Machine-learning estimates, not calculations

Formula & Space group & System & Method & Result \\
\hline
HfO2 & Pca21 & interstitial manganese next to a N_i interstitial & estimated HSE06 & binding energy at E_F = the conduction band's bottom 0.21 eV \\
c-Si & - & interstitial F next to interstitial K & surrogate HSE06 & binding energy associated with F_i(+1) + K_i(+1) → F_i–K_i(+2) -0.08 eV \\
4H-SiC & P63mc & Cl_i defect in the first coordination shell of an interstitial O atom & ML-predicted HSE06 & equilibrium binding energy at the conduction band's bottom 0.46 eV \\
θ-Al2O3 & - & Ta at a site normally held by Al and the Sn_Al substitutional defect on neighbouring sites & ML-predicted HSE06 & neutral-state association energy 1.32 eV \\
wurtzite GaN & - & Al_Ga-Fe_i complex & ML-estimated HSE06 & association energy for Al_Ga(0) + Fe_i(+3) → Al_Ga–Fe_i(+3) -0.04 eV \\